{"formula": "Se in Au at 800 K", "xc": "ML-r2SCAN meta-GGA", "grain-boundary segregation free energy ΔG_seg [eV]": -0.45}
{"formula": "N in Mo at 700 K", "xc": "ML-r2SCAN meta-GGA", "grain-boundary segregation free energy ΔG_seg [eV]": -2.12}
{"formula": "Sn solute in hcp Co at 850 K", "xc": "ML-r2SCAN meta-GGA", "grain-boundary segregation free energy ΔG_seg [eV]": -0.55}
{"formula": "Pd(Tl) alloy at 500 K", "xc": "ML-r2SCAN meta-GGA", "grain-boundary segregation free energy ΔG_seg [eV]": -0.28}